hexagonal Mg (10-11) on an orthorhombic PtO$_{2}$ (110) substrate
functional: ML-r²SCAN+rVV10
remark: this method failed a lab check
work of separation per unit area: 4.98 J m-2

Sc$_{5}$Mg$_{3}$ [P4/mmm]
functional: ML-LDA
modulus of rigidity (G): 29.4 GPa

BaTiO3 [C2/m], Ba migration by the interstitial mechanism, charge: 2, path: the easiest
functional: ML-HSE06 on a learned potential's paths
E$_{m}$: 0.72 eV

C$_{14}$H$_{8}$I$_{6}$ [P-1]
functional: ML-r²SCAN+rVV10
predicted bandgap: 2.23 eV

ML WS$_{2}$ contacted by Ta (110)
functional: ML-r²SCAN+rVV10
ideal work of separation (unrelaxed): 1.81 J m-2

ML MoSi$_{2}$N$_{4}$ contacted by AuAl$_{2}$ (111)
functional: ML-r²SCAN+rVV10 with HSE06 band edges
remark: this method failed a lab check
Φ$_{Bn}$: 0.35 eV

Ga$_{4}$Zr$_{5}$ [Cmmm], paired Zr-on-Ga and Ga-on-Zr antisites, charge: 0
functional: ML-r²SCAN
E$_{f}$ (close antisite pair): 1.87 eV

Er$_{3}$Al$_{2}$BO$_{9}$ [P6$_{3}$cm]
functional: ML-r²SCAN, quasi-harmonic to first order
mean linear thermal expansion coefficient at 300 K from r2SCAN: 5.9 ×10⁻⁶ K⁻¹